Estimates, from a fitted model

# ML-estimated band gap [electron volts]; ML-estimated formation enthalpy [eV/atom]; ML-estimated bulk modulus [GPa]; ML-estimated Debye temperature [kelvin]; ML-estimated thermal conductivity [W/mK]
Li8Se0.94S0.06N2, 2.77, -0.72, 49.5, 575, 2.58
YBiSSeO, 0.60, -1.81, 68, 224, 1.31
AlSb0.92P0.08, 1.61, -0.29, 59, 302, 17.2
LiCdAs, 0.60, -0.55, 52, 299, 4.37
Cd3B0.8Mn1.2O6, 2.01, -1.78, 131, 343, 2.48
La2EuSe4, 1.44, -2.30, 64, 222, 1.04
La0.6Bi0.4PbIO2 (I4/mmm), 2.44, -1.85, 44.9, 186, 0.83
RbEuSnS4, 1.57, -1.36, 25.8, 183, 1.16